Rough figures, taken from calculations and perturbed at random.

The predicted electron injection barrier for a film of P6/mmm TaB2(10-12) on Pm-3m PbTiO3(100) (remark: this method failed a lab check: a barrier's change between two metals on one substrate), using approximate r²SCAN+rVV10 with HSE06 band edges, is 0.45 eV.
The predicted electron injection barrier for RuAl(110) on Zr-ended CaZrO3(010) (orthorhombic perovskite structure), using approximate r²SCAN+rVV10 with HSE06 band edges, is 2.02 eV.
Modelling a LaPt5 contact on ZnO(0001) (remark: this method failed its lab check) with approximate r²SCAN with HSE06 band edges, one finds that the electron injection barrier is about -0.84 eV.
Q: What is the approximate r²SCAN with HSE06 band edges electron injection barrier for YRh2 on H-terminated diamond(001) (remark: this method failed its lab check)? A: about 3.5 eV.
Method: approximate r²SCAN+rVV10 with HSE06 band edges; property: electron injection barrier; structure: monolayer WSSe (S side down) on Pb(111) (remark: this method failed a lab check: a barrier's change between two contacts, against spectra); value: about 0.43 eV.
Based on approximate r²SCAN+rVV10 with HSE06 band edges, the electron injection barrier for Fm-3m Rh(110) on R-3m NaInS2(10-14) (remark: this method failed a lab check: a barrier's change between two metals on one substrate) is estimated at 0.18 eV.
With exchange and correlation described by approximate r²SCAN+rVV10 with HSE06 band edges, the electron injection barrier for P4/nmm TaMoN(001) on F-43m AlP(110) (remark: this method failed a lab check: a barrier's change between two metals on one substrate) is 1.2 eV.
For the electron injection barrier for a film of P63/mmc Mo2GaC(0001) on Pnma MoO3(100) (remark: this method failed a lab check: a barrier's change between two metals on one substrate), the approximate r²SCAN+rVV10 with HSE06 band edges value is 0.5 eV.
Based on approximate r²SCAN with HSE06 band edges, the electron injection barrier for a Ru2Si contact on CdSe(10-10) (remark: this method failed a lab check: a barrier's change between two contacts on one III–V crystal; this method failed a lab check: a barrier's change between two nitrides or other such compounds on Si or Ge) is estimated at about 0.15 eV.
Method: approximate r²SCAN+rVV10 with HSE06 band edges; property: electron injection barrier; structure: a film of P63/mmc V2AlC(10-10) on P-4m2 CdZnTe2(100) [zincblende (110)] (remark: this method failed a lab check: a barrier's change between two metals on one substrate); value: about 0.69 eV.
At the approximate r²SCAN+rVV10 with HSE06 band edges level, the electron injection barrier for the ML MoSe2/Tl(10-10) interface (remark: this method failed a lab check: a barrier's change between two contacts, against spectra) is 0.85 eV.
System: a 4H-SiC channel with an Y0.7Hf0.3O1.41N0.16 dielectric (remark: a learned potential made the glass; this method failed a lab check: barrier for electrons); functional: approximate r²SCAN with hybrid band edges; CBO (insulator minus the semiconductor): about 0.22 eV.
Approximate r²SCAN with HSE06 band edges puts the electron injection barrier for a Tb contact on AlSb(110) (remark: this method failed a lab check: a barrier's change between two contacts on one III–V crystal; this method failed a lab check: a barrier's change between two nitrides or other such compounds on Si or Ge; 4f levels left out) at about 0.66 eV.
Using approximate r²SCAN+rVV10 with HSE06 band edges, we find that the electron injection barrier for a film of Pm-3m ScRh3(111) on P-3m1 PtS2(0001) (remark: this method failed a lab check: a barrier's change between two metals on one substrate) is 0.36 eV.
Next is a Nb3Te contact on AlGaN2(0001) (remark: this method failed its lab check), where approximate r²SCAN with HSE06 band edges puts the electron injection barrier at 0.89 eV.
